Machine-learning estimates, not calculations

We ran ML-predicted HSE on a C–Cr defect pair (C_Ge–Cr_i) in Ge-I and found that its binding energy (positive if they attract) (between neutral defects) is 0.4 eV.
When an I–Sc defect pair (I_O–Sc_Al) in rhombohedral perovskite LaAlO3 is calculated with ML-HSE, the binding energy (positive if they attract) (I_O(+1) + Sc_Al(0) → I_O–Sc_Al(+1)) is 0.23 eV.
When a Te–Zr defect pair (Te_O–Zr_i) in monoclinic ZrO2 is calculated with surrogate HSE, the binding energy (positive if they attract) (Te_O(0) + Zr_i(+3) → Te_O–Zr_i(+3)) is 0.57 eV.
When a Ge–N defect pair (Ge_Ga–N_Ga) in wurtzite GaN (P63mc) is calculated with surrogate HSE, the binding energy (positive if they attract) (Ge_Ga(+1) + N_Ga(0) → Ge_Ga–N_Ga(+1)) is 0.36 eV.
When an Al–Sr defect pair (Al_W–Sr_W) in 2H-WS2 is calculated with ML-HSE, the binding energy (positive if they attract) (Al_W(-1) + Sr_W(0) + h⁺ → Al_W–Sr_W(0)) is 1.33 eV.
When a N–C defect pair (N_O–C_i) in zincite (ZnO) is calculated with surrogate HSE, the binding energy (positive if they attract) (N_O(0) + C_i(+1) → N_O–C_i(+1)) is 2.47 eV.
When a Cu–Ni defect pair (Cu_i–Ni_i) in sapphire (Al2O3) is calculated with estimated HSE, the binding energy (positive if they attract) (Cu_i(+1) + Ni_i(+2) → Cu_i–Ni_i(+3)) is -0.37 eV.
When a Ba–Zr defect pair (Ba_Ga–Zr_Ga) in zinc-blende GaAs (F-43m) is calculated with estimated HSE, the binding energy (positive if they attract) (Fermi level at the valence band's top) is -0.03 eV.